Surrogate-model predictions

Compound; Space group; Case; Functional; Migration barrier [eV]
monoclinic ZrO2; P21/c; diffusion of the C(O)-V(O) complex, doubly negative; ML-predicted HSE06; 3.07